C-doped hcp-Co at 600 K by ML-r2SCAN meta-GGA => ΔG_seg at grain boundaries -0.56 eV
Cu2IrO4 (Fddd), Ta on Ir's site, in the growth that favours it most by ML-r2SCAN with HSE06 band edges (remark: further charges may be stable) => formation energy ΔEf with the Fermi level at the center of the bandgap 1.27 eV
a-Al0.9La0.1O1.5/Si heterojunction by ML-r2SCAN with hybrid band edges (remark: a learned potential made the glass; this method failed a lab check) => conduction band offset (barrier for electrons) 1.74 eV
orthorhombic Rb2SiSb2 (Ibam), V_Si, in the growth that favours it most by ML-r2SCAN+rVV10 with HSE06 band edges (remark: further charges may be stable) => formation energy ΔEf with the Fermi level at the center of the bandgap 1.09 eV